Provenance: each value below was estimated by a machine-learned model emulating the named method, and none was calculated or measured. Some random noise has been added.

With estimated hybrid DFT (HSE06), the pair binding energy (positive means attraction) for neutral pair from neutral constituents for the S_{i}-Co_{Si} associate in diamond cubic Si is about 1.5 eV.
Estimated hybrid DFT (HSE06) predicts the binding energy (energy cost of separating the pair) for neutral defects for the V_{Ge}–Ag_{Si} complex in zinc-blende Si0.5Ge0.5 (atomically ordered alloy) to be 1.6 eV.
In the case of a defect pair of Pd replacing Si and Au at an interstitial site in zinc blende SiGe (No. 216, an ordered alloy), the association energy (positive means attraction) for neutral pair from neutral constituents from estimated hybrid DFT (HSE06) is about 1.7 eV.
Estimated hybrid DFT (HSE06) binding energy E<sub>b</sub> (neutral defects, positive if bound) for the Ti-Na pair (Ti<sub>Si</sub>–Na<sub>Si</sub>) in diamond cubic Si (Fd-3m): 2.5 eV.
In estimated hybrid DFT (HSE06), the association energy (energy released on pairing) for neutral defects associated with a substitutional Ca dopant neighboring a substitutional Cd dopant (Ca$_{Si}$–Cd$_{Si}$) in elemental silicon is 1.3 eV.
With the estimated hybrid DFT (HSE06) functional, the pair binding energy (neutral defects, > 0 is attractive) for a chlorine interstitial defect complexed with an iron interstitial defect in diamond cubic Si works out to 0.6 eV.
